Machine-learning estimates, not calculations

| Compound | Functional | Remark | Work of separation W_sep [J m-2] |
|---|---|---|---|
| MoO₃(100) [Pnma]/Cu₂ZnGeS₄(001) [I-42m] interface | ML-predicted r²SCAN+rVV10 | - | 0.59 |
| Ti₉Se₂(010) [Pbam]/InI(111) [Cmcm] interface | ML-predicted r²SCAN+rVV10 | this method failed a lab check: work of separation | 1.21 |
| HoTl(100) [Pm-3m]/La₂Zr₂O₇(110) [Fd-3m] interface | ML-predicted r²SCAN+rVV10 | this method failed a lab check: work of separation | 1.45 |
| TmTl(111) [Pm-3m]/Al₂O₃(01-12) [R-3c] interface | ML-predicted r²SCAN+rVV10 | this method failed a lab check: work of separation | 1.68 |
| Nb₂Se₉(001) [P-1]/UO₃(100) [Pm-3m] interface | ML-predicted r²SCAN+rVV10 | - | 0.38 |
| Pnma HfSi(001) on I4/mmm Y2BiO2(101) | ML-predicted r²SCAN+rVV10 | - | 2.01 |
| Ir₃Si₄(100) [Pnma]/Si₃N₄(10-10) [P6₃/m] interface | ML-predicted r²SCAN+rVV10 | this method failed a lab check: work of separation | 2.76 |
| TlInTe₂(110) [I4/mcm]/BaZnOS(010) [Cmcm] interface | ML-predicted r²SCAN+rVV10 | - | 0.38 |
| Ta₅Ge₃(110) [I4/mcm]/Mo(110) [Im-3m] interface | ML-predicted r²SCAN+rVV10 | - | 5.23 |
| SrTl(111) [Pm-3m]/Ti₂AlN(0001) [P6₃/mmc] interface | ML-predicted r²SCAN+rVV10 | - | 2.6 |
| Fm-3m Na2Te(111) on Fm-3m Li2S(111) | ML-predicted r²SCAN+rVV10 | - | 0.3 |
| Hf(10-11) [P6₃/mmc]/DyH₂(111) [Fm-3m] interface | ML-predicted r²SCAN+rVV10 | - | 2.15 |
| RuO₂(110) [P4₂/mnm]/CuPN₂(110) [I-42d] interface | ML-predicted r²SCAN+rVV10 | this method failed a lab check: work of separation | 1.65 |
| P63/mmc Nb4AlC3(0001) on Pnma Cr3C(001) | ML-predicted r²SCAN+rVV10 | - | 5.39 |
| Ti₃AlC₂(0001) [P6₃/mmc]/ZrB₁₂(100) [Fm-3m] interface | ML-predicted r²SCAN+rVV10 | - | 4.97 |
| TaIrTe₄(001) [Pmn2₁]/Ag₃AsS₄(010) [Pmn2₁] interface | ML-predicted r²SCAN+rVV10 | this method failed a lab check: work of separation | 0.4 |